Approximate values from a learned model for possibly hypothetical materials:

compound & method & density [g/cm³] \\
\hline
a-Se-As-Ge (28 at.% As and 13 at.% Ge, balance Se) & an ML model of a learned potential & 4.11 \\